Surrogate-model predictions

Be(0001)/N-terminated TaN(11−21) (ε-TaN type)
functional: ML-predicted r2SCAN+rVV10
remark: this method has passed no lab check, and failed one on pairs that react
work of separation: 2.71 J/m2

fluorite-type NiSi2(110) deposited on tetragonal LaCuOS(001)
functional: ML-predicted r2SCAN+rVV10
remark: this method failed a lab check: work of separation
work of separation: 1.52 J/m2

hexagonal ZrB2(10-11) deposited on cubic Dy2O3(110)
functional: ML-predicted r2SCAN+rVV10
remark: this method failed a lab check: work of separation
work of separation: 1.76 J/m2

P4/mmm CoPt(001) on P6/mmm NbB2(0001)
functional: ML-predicted r2SCAN+rVV10
work of separation: 5.79 J/m2

Pnnm Ti2Se(100) on Fm-3m Pt(111)
functional: ML-predicted r2SCAN+rVV10
work of separation: 4.56 J/m2

cubic Nb3Pt(100) deposited on cubic FeNi3(100)
functional: ML-predicted r2SCAN+rVV10
work of separation: 5.05 J/m2

Pa-3 PdAs2(111) on Fm-3m Ir(111)
functional: ML-predicted r2SCAN+rVV10
work of separation: 3.35 J/m2

CuPd(110)/rock salt-type HfN(110)
functional: ML-predicted r2SCAN+rVV10
remark: this method has passed no lab check, and failed one on pairs that react
work of separation: 3.69 J/m2

Fd-3m Ti2C(110) on Pm-3m ZrRu(110)
functional: ML-predicted r2SCAN+rVV10
work of separation: 3.54 J/m2

β-WP2(010) deposited on orthorhombic V2B3(010)
functional: ML-predicted r2SCAN+rVV10
work of separation: 3.36 J/m2

cubic Nb3Pt(100) deposited on α-CdP2(100)
functional: ML-predicted r2SCAN+rVV10
remark: this method failed a lab check: work of separation
work of separation: 2.81 J/m2

tetragonal SrNb4O6(001) deposited on cubic SrMg(111)
functional: ML-predicted r2SCAN+rVV10
work of separation: 1.83 J/m2